Estimates, from a fitted model

For each compound: ML-estimated elastic modulus [gigapascals]; ML-estimated highest phonon frequency [cm⁻¹]; ML-estimated Debye temperature [K]
Ga2Se: 61, 218, 248
Yb3Ta0.99P0.01O7: 210, 818, 404
ordered Sr1.5Ba0.5Si: 43, 219, 220
Co1.6Ru0.2Sn: 170, 286, 325
NbCr2RuO8: 260, 813, 603
C3H4LiO5Se: 27, 2933, 297
LaHo2TaO7: 200, 848, 423
K0.22Sr0.78Fe2As2: 90, 279, 266
Li0.25Na0.75: 5.6, 226, 179
Nb8.75Ni4.25: 200, 315, 357
TiNbAlN: 300, 586, 604
Pd3Al: 170, 273, 325
Hf0.12Nb0.88B2: 533, 829, 815
MgGeGaN3: 240, 795, 625
Ge5Sn11: 66, 233, 237
DyTlSe2 (R-3m, rhombohedral): 60, 162, 181
Sm0.2Gd0.8Si1.67: 130, 401, 354
Nb3.65Pt0.35: 160, 250, 301
AlFe3O: 240, 545, 509
Ta6Pd7: 190, 205, 267
Ga6H9N2: 38, 2383, 309
CoP4H6C7: 21, 3110, 261
Na3MnSnRu: 44, 295, 218
Hf4Ti3Si3C4: 300, 647, 511